Predictions of a model fitted to DFT for possibly hypothetical materials (not simulated directly)

Compound & Theory & Remark & Estimated energy gap excluding band tails [eV] \\
\hline
melt-quenched amorphous Se$_{66}$Si$_{34}$ & ML-HSE06 & a learned potential made the glass & 3.0 \\
melt-quenched amorphous As$_{31}$S$_{50}$Si$_8$Te$_{11}$ & ML-HSE06 & a learned potential made the glass & 2.4 \\
melt-quenched amorphous As$_{22}$Ge$_{16}$S$_{44}$Si$_{18}$ & ML-r²SCAN+D3 & a learned potential made the glass & 1.9 \\
melt-quenched amorphous As$_{53}$Te$_{47}$ & ML-HSE06 & a learned potential made the glass & 1.3 \\